Output of a DFT surrogate for possibly hypothetical materials.

Q: What does ML-r2SCAN+rVV10 with HSE06 band edges give for Os(0001) on AlN(11−20) (wurtzite structure)?
A: The electron barrier is 3.16 eV.

Task: estimate the ML-r2SCAN+rVV10 with HSE06 band edges result for Zn(0001) on GeO2(110) (rutile structure).
Answer: electron barrier 0.22 eV

Q: What does ML-r2SCAN+rVV10 with HSE06 band edges give for TiN (001) on Al2O3 (100) (β-gallia type)?
A: The electron barrier is 1.46 eV.

Q: What does ML-r2SCAN+rVV10 with HSE06 band edges give for Cr (110) on BaO-terminated cubic perovskite-type BaTiO3 (001)?
A: The electron barrier is 0.37 eV.

Q: What does ML-r2SCAN+rVV10 with HSE06 band edges give for Zn(0001) on C(111) (diamond structure)?
A: The electron barrier is 3.74 eV.

Task: estimate the ML-r2SCAN+rVV10 with HSE06 band edges result for Zr (0001) on orthorhombic perovskite-type YAlO3 (001).
Answer: electron barrier 2.61 eV

Q: What does ML-r2SCAN+rVV10 with HSE06 band edges give for Ag (111) on ilmenite-type MgTiO3 (0001)?
A: The electron barrier is 2.42 eV.

Task: estimate the ML-r2SCAN+rVV10 with HSE06 band edges result for CuAu (101) on A-type sesquioxide-type La2O3 (0001).
Answer: electron barrier 2.65 eV

Task: estimate the ML-r2SCAN+rVV10 with HSE06 band edges result for Ca(111) on Sr-ended SrZrO3(010) (orthorhombic perovskite structure).
Answer: electron barrier 0.65 eV

Q: What does ML-r2SCAN+rVV10 with HSE06 band edges give for Au (001) on rhombohedral trifluoride-type AlF3 (11−20)?
A: The electron barrier is 1.99 eV.

Task: estimate the ML-r2SCAN+rVV10 with HSE06 band edges result for Ag(001) on MgTiO3(0001) (ilmenite structure).
Answer: electron barrier 2.10 eV

Q: What does ML-r2SCAN+rVV10 with HSE06 band edges give for Hf (0001) on berlinite-type AlPO4 (10−12)?
A: The electron barrier is 2.59 eV.

Task: estimate the ML-r2SCAN+rVV10 with HSE06 band edges result for Sn (100) on β-YF3-type YF3 (010).
Answer: electron barrier 3.74 eV

Q: What does ML-r2SCAN+rVV10 with HSE06 band edges give for Pt (001) on bixbyite-type Y2O3 (110)?
A: The electron barrier is 2.96 eV.

Q: What does ML-r2SCAN+rVV10 with HSE06 band edges give for Pb (111) on rock salt-type NaF (001)?
A: The electron barrier is 3.89 eV.

Task: estimate the ML-r2SCAN+rVV10 with HSE06 band edges result for TiN (001) on ZrO2 (100) (polar orthorhombic hafnia type).
Answer: electron barrier 1.19 eV

Task: estimate the ML-r2SCAN+rVV10 with HSE06 band edges result for CuZn (110) on rhombohedral trifluoride-type AlF3 (01−12).
Answer: electron barrier 1.95 eV

Task: estimate the ML-r2SCAN+rVV10 with HSE06 band edges result for Cu (001) on fluorite-type ThO2 (110).
Answer: electron barrier 3.01 eV

Q: What does ML-r2SCAN+rVV10 with HSE06 band edges give for NiAl (110) on Ga2O3 (010) (β-gallia type)?
A: The electron barrier is 0.78 eV.

Q: What does ML-r2SCAN+rVV10 with HSE06 band edges give for Al3Sc (111) on Li-terminated γ-LiAlO2-type LiAlO2 (101)?
A: The electron barrier is 2.02 eV.

Q: What does ML-r2SCAN+rVV10 with HSE06 band edges give for Cu(001) on Li2O(110) (antifluorite structure)?
A: The electron barrier is 3.50 eV.

Q: What does ML-r2SCAN+rVV10 with HSE06 band edges give for Cd (0001) on scheelite-type CaMoO4 (001)?
A: The electron barrier is 0.47 eV.

Task: estimate the ML-r2SCAN+rVV10 with HSE06 band edges result for Cu(111) on SrO(001) (rock salt structure).
Answer: electron barrier 2.49 eV

Q: What does ML-r2SCAN+rVV10 with HSE06 band edges give for Bi(0001) on LaAlO3(10−14) (rhombohedral perovskite structure)?
A: The electron barrier is 1.85 eV.

Q: What does ML-r2SCAN+rVV10 with HSE06 band edges give for CuZn (110) on scheelite-type HfGeO4 (001)?
A: The electron barrier is 1.71 eV.

Q: What does ML-r2SCAN+rVV10 with HSE06 band edges give for Au (111) on SrO-terminated cubic perovskite-type SrTiO3 (001)?
A: The electron barrier is 2.28 eV.

Task: estimate the ML-r2SCAN+rVV10 with HSE06 band edges result for CoAl(110) on In2O3(01−12) (corundum structure).
Answer: electron barrier -0.44 eV

Q: What does ML-r2SCAN+rVV10 with HSE06 band edges give for Mo (110) on β-YF3-type YF3 (010)?
A: The electron barrier is 3.44 eV.

Q: What does ML-r2SCAN+rVV10 with HSE06 band edges give for RuAl (110) on rutile-type SnO2 (110)?
A: The electron barrier is -0.24 eV.

Q: What does ML-r2SCAN+rVV10 with HSE06 band edges give for Al (001) on orthorhombic perovskite-type CaZrO3 (001)?
A: The electron barrier is 1.11 eV.

Task: estimate the ML-r2SCAN+rVV10 with HSE06 band edges result for Ag (001) on Si-terminated X1 oxyorthosilicate-type La2SiO5 (010).
Answer: electron barrier 2.30 eV

Task: estimate the ML-r2SCAN+rVV10 with HSE06 band edges result for Pd(001) on MgF2(101) (rutile structure).
Answer: electron barrier 3.79 eV